Estimates, from a fitted model

Input parameters for InTeRh: ML-estimated band gap = 1.21 electron volts

The ML-estimated high-frequency dielectric constant of LaF$_{2.95}$Cl$_{0.05}$ is 2.61 (room temperature).

Reminder to self: ML-estimated elastic constant C12 of NiO13 = 12.4 GPa.

Caption: SrCu4Ge unit cell. ML-estimated enthalpy of formation ΔH_f: -0.26 eV atom⁻¹.

Yes — the room-temperature ML-estimated band gap of Ca$_{1.78}$Mn$_{0.22}$C$_{2}$O$_{6}$ is 4.9 eV.

Ba$_{10}$Sn$_{16}$B$_{6}$S$_{51}$? ML-estimated band gap is 2.27 eV.

The room-temperature ML-estimated enthalpy of formation in Ni$_{2}$Y$_{2}$O$_{5}$ is -2.71 eV atom⁻¹.

NiNaAs has an ML-estimated highest phonon frequency of 300 cm⁻¹.

The ML-estimated band-gap energy of Rb$_{2}$Na$_{0.6}$Tl$_{0.4}$VS$_{4}$ (#70) is close to 2.0 eV.

The ML-estimated fundamental band gap of Ho$_{0.05}$Er$_{1.95}$Ti$_{2}$O$_{7}$ is on the order of 3.53 eV.

Meanwhile, the ML-estimated fundamental gap of Zn$_{0.9}$Hg$_{0.1}$Al$_{2}$Se$_{4}$ is 3.13 eV.

In Gd5As4, ML-estimated atomic volume is 26.1 Å³.

K$_{0.98}$Rb$_{0.02}$F has an ML-estimated shear modulus that is 16.0 gigapascals.

Slide 4: Sc4As0.8Si0.2Se3 at a glance
ML-estimated melting point: 2000 K

entry: PtEr (#221) | ML-estimated energy of formation | -1.01 eV per atom

As a reference point, CoNbSb has an ML-estimated Debye temperature of 312 K.